Estimates, from a fitted model

# ML-estimated band gap [electronvolts]; ML-estimated high-frequency permittivity
Lu₂MnCoS₆ 1.04 8
Ba₄TiPN₃ 1.17 7.0
BaRh2Se4 0.85 11
BaCu2Ge0.4Sn0.6Se4 1.61 7.3
Rb₂CuF₄ 3.34 2.3
LiEr0.95Pr0.05O2 5.93 3.4
Rb₂NaBr₃ (Pnma) 6.61 2.4
Sr₀.₉Ba₀.₁MnIrO₆ (P312) 0.58 6.1
H₁₇Ir₀.₁₅Ge₅.₈₅NF₂ 5.01 3.1
CsSmTe2O8 3.13 3.5
LuIn₂.₈₅Bi₀.₁₅O₆ 3.61 4.0
BiTeI₀.₈P₀.₂O₃ 2.34 5.6
K₃YLa₂S₆ 3.75 4.5
Li2SbTe3 0.51 13
TaAuO₄ 2.36 5.3
In₀.₃₇Ga₁.₆₃O₃ 4.31 3.6
KP₂.₈₈V₀.₁₂H₂O₉ (P-1) 3.07 2.4
Al(CoO₄)₂ 1.99 4.5
Gd3CrBr4O4 3.06 4.2
KCo2S5 0.90 7.9
K3B3S10 3.28 3.8
NaPr₂OsS₀.₆O₅.₄ 1.26 4.8
Ni3Bi2Se6 0.15 19
PrPO 1.02 7.9
Ta2Pd0.75Mg0.25S6 0.87 14
CsPbI₁.₃₂Br₁.₆₈ 2.18 4.5
NaTaV₂Bi₄O₁₄ 2.67 4.9
CsMgF₃ 10.45 2.1
Ho₀.₆₈Lu₀.₃₂NbO₄ 4.76 4.6
KSm₀.₄₆Bi₀.₅₄GeSe₄ 1.54 6.8
BaMgV₂Ag₂O₈ 2.69 4.1
Gd₀.₉₅Sm₀.₀₅SI 3.36 5.1